These notes report only estimates from a machine-learned model of what the named methods would give, not calculations or measurements. Some random noise has been added.

We report the ML-estimated DFT-HSE06 pairwise binding energy for single-layer WSe₂ with an added Ni atom on top of the layer sitting right next to the Br-on-Se substitution (remark: all defects neutral) as 2.2 eV.
Entry for the complex formed by arsenic on the nitrogen site and bismuth on the nitrogen site in wurtzite aluminum nitride (P6₃mc): ML-estimated DFT-HSE06 binding energy for neutral defects (positive means attraction) = about 1.2 eV.
Property: binding energy (positive if they attract) (between neutral defects); system: the Ta-Hf pair (Ta_Ge–Hf_i) in Ge; ML-estimated DFT-HSE06 value: 1.22 eV.
In the case of a complex of Ta on the Ca site and C at an interstitial site in cubic calcium fluoride, the Eb (neutral pair from neutral constituents, energy released on pairing) from ML-estimated DFT-HSE06 is 5.3 eV.
The short answer is that the ML-estimated DFT-HSE06 binding energy (neutral defects, isolated defects minus complex) for a C–F defect pair (C_Al–F_i) in rhombohedral LaAlO3 (R-3c) is about 4.9 eV.
In this work, the binding energy (positive if they attract) (between neutral defects) for the Te_{S}-Ruᵢ associate in 2H-WS₂ at the ML-estimated DFT-HSE06 level is 0.5 eV.
Within ML-estimated DFT-HSE06, the E_b (neutral pair from neutral constituents, positive if bound) for the N_i–Cd_Si center in zircon (ZrSiO4) comes to 3.79 eV.
Next is a defect pair in single-layer MoS₂ with a single Mo adatom next to Ta at a site normally held by Mo, where ML-estimated DFT-HSE06 puts the binding energy (drop in energy from two distant neutral defects to one neutral pair) at 1.85 eV.
The table lists the ML-estimated DFT-HSE06 binding energy (positive if they attract) (between neutral defects) for a Cu-for-Si substitution paired with interstitial Ti in 4H-silicon carbide as 5.8 eV.
In this work, the binding energy (neutral defects, energy released on pairing) for the strontium–scandium complex (Sr$_{In}$–Sc$_{i}$) in zinc-blende InP (F$\bar{4}$3m) at the ML-estimated DFT-HSE06 level is 2.1 eV.
If you need the E_bind (> 0 is attractive) for neutral pair from neutral constituents for the Mg_Si–H_i pair in zinc-blende Si0.5Ge0.5 (F-43m, ordered alloy structure), ML-estimated DFT-HSE06 gives 2.33 eV.
